- Cr2Tl2AsS6 (C2/m): ML-r²SCAN cohesive energy 3.45 eV/atom
- Ba2Hf3S8 (C2/m): ML-HSE06 estimated band gap with spin-orbit coupling 2.61 eV
- NiVTi2 (P4/mmm): ML-r²SCAN wavelength (dip in reflectance) 455 nm
- orthorhombic Mo3Sc2O12: ML-HSE06 estimated band gap with spin-orbit coupling 5.24 eV
- ZnSbTe (P21/c): ML-r²SCAN ionic permittivity 2.61
- NiPSe4 (C2/m): ML-r2SCAN+rVV10 interband ε2 (1.5 eV) 12.9
- CdCrGaO6 (P42nm): ML-r2SCAN+U vibrational free energy (50 K) 65.7 meV/atom
- AcLi2CsSb2 (P-3m1): ML-r2SCAN+rVV10 estimated least direct gap 1.44 eV